These calculated values have been blurred a little, so none is exact

Task: estimate the approximate HSE06 result for Si substituting for Hf with Al at a site normally held by Zr as its nearest neighbour in HfZrO4 (space group Pc) (an ordered alloy) (remark: some electrons of Al_Zr–Si_Hf(-2) may be the host's own; some electrons of Al_Zr–Si_Hf(-3) may be the host's own).
Answer: energy of the -2/-3 transition below the conduction band bottom 0.58 eV